Calculated results with some random noise added

Within approximate HSE06, Na on Cd's site next to interstitial H in cubic CdTe is found to have a binding energy (positive if they attract) (Na_Cd(-1) + H_i(+1) → Na_Cd–H_i(0)) of 0.76 eV.